Estimated by a model fitted to DFT

At the ML-HSE06 level, Re on Hf's site next to Sr on Hf's site in monoclinic HfO2 (P21/c) shows a binding energy E_b for E_F at the CBM (energy cost of separating the pair) of -0.82 eV.